Surrogate-model predictions

{"compound": "CuAu(101) on top of YB2(10−11) (aluminium diboride structure)", "method": "ML-estimated r2SCAN+rVV10", "remark": "this method has passed no lab check, and failed one on pairs that react", "work of separation [J/m²]": 2.8}
{"compound": "Cmmm Ta5B6(010) on Fm-3m NdTe(100)", "method": "ML-estimated r2SCAN+rVV10", "work of separation [J/m²]": 2.45}
{"compound": "V(110) on top of Bi2O3(−101) (bismite structure)", "method": "ML-estimated r2SCAN+rVV10", "remark": "this method failed a lab check: a work of adhesion's change between two substrates", "work of separation [J/m²]": 3.16}
{"compound": "I41/amd YSi2(001) on Fd-3m ZnCr2O4(110)", "method": "ML-estimated r2SCAN+rVV10", "remark": "this method failed a lab check: work of separation", "work of separation [J/m²]": 1.73}
{"compound": "SrPd2(110)/PtAl(110)", "method": "ML-estimated r2SCAN+rVV10", "work of separation [J/m²]": 2.78}
{"compound": "Sr2Ru3O10(100)/PdHg(110)", "method": "ML-estimated r2SCAN+rVV10", "work of separation [J/m²]": 0.73}
{"compound": "Nb(110)/HfMo2(111)", "method": "ML-estimated r2SCAN+rVV10", "work of separation [J/m²]": 5.36}
{"compound": "Pd(111)/TaTe2(20-1)", "method": "ML-estimated r2SCAN+rVV10", "work of separation [J/m²]": 1.75}
{"compound": "LaCu2(0001)/La3TaO7(110)", "method": "ML-estimated r2SCAN+rVV10", "remark": "this method failed a lab check: work of separation", "work of separation [J/m²]": 1.03}
{"compound": "V3B4(001)/MoSi2(101)", "method": "ML-estimated r2SCAN+rVV10", "work of separation [J/m²]": 4.62}
{"compound": "Pnnm FeSe2(010) on R-3m Ba3P2O8(0001)", "method": "ML-estimated r2SCAN+rVV10", "work of separation [J/m²]": 0.32}
{"compound": "Ce(111) on top of B-ended YB2(0001) (aluminium diboride structure)", "method": "ML-estimated r2SCAN+rVV10", "remark": "this method has passed no lab check, and failed one on pairs that react", "work of separation [J/m²]": 5.7}
{"compound": "Nb3Te(111)/Li3N(11-20)", "method": "ML-estimated r2SCAN+rVV10", "remark": "this method failed a lab check: work of separation", "work of separation [J/m²]": 2.79}
{"compound": "Hf(0001)/GdScO3(100)", "method": "ML-estimated r2SCAN+rVV10", "remark": "this method failed a lab check: work of separation", "work of separation [J/m²]": 2.75}
{"compound": "NiGe(001)/cubic ZnS(110)", "method": "ML-estimated r2SCAN+rVV10", "remark": "this method failed a lab check: work of separation", "work of separation [J/m²]": 0.75}
{"compound": "Ti9Se2(010)/TiSi(001)", "method": "ML-estimated r2SCAN+rVV10", "work of separation [J/m²]": 3.31}